Neural-network predictions for real and hypothetical materials:

ML-r²SCAN run on ZrVZn3Pt2 (Pc) finished: bulk modulus B = 147 GPa
ML-r²SCAN+rVV10 run on 2L-Nb3SBr7 (remark: this method failed a lab check) finished: separation work = 0.248 J/m²
ML-r²SCAN+rVV10 run on Ga2PdSe4 (#136) finished: hole effective mass = 1.39 m0
ML-r²SCAN run on Al2Ag2SiS6 (#9) (remark: without LO-TO splitting) finished: top zone-centre optical mode = 562 1/cm
ML-r²SCAN with HSE06 band edges run on ordered Zr0.0625Ti0.9375S2 (#166), antisite Zr on the Ti sublattice (Zr_Ti), in the growth that favours it most (remark: further charges may be stable) finished: midgap formation energy = 0.00 eV
ML-RPBE run on (11-1) Y8Zr6Si5Au16 surface (#15) finished: OH adsorption energy (RPBE) = -1.85 eV
ML-r²SCAN run on CaO3 (#18) finished: predicted energy band gap = 2.80 eV
ML-RPBE run on (001) CoZr4N3 surface (#139) finished: Ead of N using RPBE = -0.53 eV
ML-r²SCAN with HSE06 band edges run on NbPt2/AlGaAs2 (110) contact (remark: this method failed a lab check) finished: Schottky barrier to the conduction band = 0.89 eV
ML-r²SCAN run on TiSb6Cu5 (#33) finished: bulk modulus B = 79 GPa
ML-r²SCAN run on RhNb3N (#63) finished: predicted energy band gap = 0.00 eV
ML-r²SCAN+rVV10 run on Ag7ZnAl12 (#227) finished: G = 37.2 GPa
ML-r²SCAN run on AlCa3S4O12F4 (#12) finished: electron effective mass m* = 11.3 m0
ML-r²SCAN+rVV10 run on a-Si0.49Al0.33W0.18O0.62N0.93 (remark: a learned potential made the glass) finished: formation energy per atom (E_form) = -1.76 eV/atom
ML-r²SCAN with HSE06's shift run on a-ZnO–SrO–HfO2–SiO2 (45 mol% ZnO, 38 mol% SrO, 9 mol% HfO2, 8 mol% SiO2) (remark: a learned potential made the glass; this method failed a lab check) finished: predicted E_Tauc = 3.58 eV
ML-r²SCAN run on MgPt/a-ZrO2, with 7 O/nm² at the interface (remark: a learned potential made the glass; this method failed a lab check) finished: effective metal work function = 4.57 eV
ML-r²SCAN run on Fe68Hf23C9 amorphous alloy (at.%) (remark: a learned potential made the glass; the modulus is about 15% above a fully relaxed glass's) finished: elastic modulus = 132 GPa
ML-r²SCAN+rVV10 with HSE06 band edges run on monolayer α-In2Se3 (octahedral In down) on Mg(0001) (remark: this method failed a lab check) finished: Schottky barrier to the conduction band = -0.30 eV
ML-r²SCAN+rVV10 run on amorphous Sr41Sn39Ge20 oxide (remark: a learned potential made the glass) finished: formation energy per atom (E_form) = -2.26 eV/atom
ML-r²SCAN+rVV10 run on a-Ge5Te54Se41 (at.%) (remark: a learned potential made the glass) finished: elastic modulus = 17.0 GPa
ML-r²SCAN run on Li2ZnTi3O8 (P4332), (110) surface finished: valence band maximum below the vacuum level = 6.96 eV
ML-HSE06 run on (100) Lu2SiO5 surface (#14), from the bulk band edges finished: valence band maximum below the vacuum level = 7.17 eV
ML-r²SCAN run on Ga3O2Br5 (#62) finished: hole effective mass = 4.4 m0
ML-r²SCAN run on (0001) CaGeSeO6 surface (#163) finished: valence band maximum below the vacuum level = 4.82 eV